FeNiB glass (atomic ratio Fe:Ni:B = 66:26:8) by ML-DFT (r2SCAN) (remark: a learned potential made the glass; the modulus is about 15% above a fully relaxed glass's) => elastic modulus (E) 144 GPa
a-HfO2 with a Ta3Cr metal gate, with 7 interfacial O atoms per nm² by ML-DFT (r2SCAN) (remark: a learned potential made the glass; this method failed a lab check) => effective work function 4.04 eV
Y3CoNi8 (R-3m, rhombohedral) by ML-DFT (r2SCAN) => K0 140 GPa
Cmcm MgTi2O5(001) contacted by I4/mcm W5Si3(100) by ML-r2SCAN+rVV10 with HSE06 band edges (remark: this method failed a lab check) => electron Schottky barrier 0.73 eV
amorphous Sb59La33Sc8 oxide by an ML model of a learned potential => density 5.07 g/cc
AlxGa1−xSb (x = 0.125)/GaAs1−xSbx (x = 0.6875) heterojunction grown on GaSb(110) by ML-HSE06+SOC (remark: this method failed a lab check) => ΔEc (GaAs0.3125Sb0.6875 relative to Al0.125Ga0.875Sb) -0.55 eV
P6_3/mmc Ti3Al(10-10) deposited on C2/c BiVO4(11-1) by ML-r2SCAN+rVV10 (remark: this method failed a lab check) => work per unit area to separate the interface into two free surfaces 3.46 J m-2
Ba4Ca3InIr3O14 (P-6m2, hexagonal) by ML-DFT (r2SCAN) => K0 120 GPa
Sr4Tl2ZnO8 (C2/m, monoclinic) by ML-DFT (r2SCAN) => ε∞ 4.61
Al5ZnIn5S16 (Pm, monoclinic) by ML-r2SCAN+rVV10 => K0 41.2 GPa
SrMnCl6 (C2/c, monoclinic) by ML-r2SCAN+U+rVV10 => heat of formation -1.68 eV per atom
Pm-3m YMg(110) on P4/mmm PdHg(110) by ML-r2SCAN+rVV10 (remark: this method failed a lab check) => work per unit area to separate the interface into two free surfaces 2.72 J m-2
NaIn3Zn2As4 (P4/mmm, tetragonal) by ML-r2SCAN+rVV10 => estimated band gap 0.00 eV
AgAlCr4S8 (F-43m) by ML-DFT (r2SCAN) => effective mass of electrons 0.67 m_0
La3GaTiS7 (P6_3, hexagonal), one gallium and one titanium atom with their lattice sites swapped, charge: 0 by ML-DFT (r2SCAN) => swap energy ΔE_swap for two nearby atoms 1.53 eV
Na(110) in contact with corundum-type Ga2O3(11−20) by ML-r2SCAN+rVV10 with HSE06 band edges => electron Schottky barrier 0.12 eV